A fitted model's guesses

[ML-DFT-r2SCAN] Ga3Al on amorphous Al2O3 (remark: a learned potential made the glass; this method failed a lab check): effective work function = 3.85 eV
[ML-DFT-r2SCAN] Ti3V–a-Al2O3 interface (remark: a learned potential made the glass; this method failed a lab check): effective work function = 3.70 eV
[ML-DFT-r2SCAN] AgIr–a-ZrO2 interface, interfacial oxygen 7 nm⁻² (remark: a learned potential made the glass; this method failed a lab check): effective work function = 5.61 eV
[ML-DFT-r2SCAN] In3Ni–a-ZrO2 interface, interfacial oxygen 7 nm⁻² (remark: a learned potential made the glass; this method failed a lab check): effective work function = 4.78 eV